* YRuSi₂(001) slab (Pnma): ML-r²SCAN work function 3.93 eV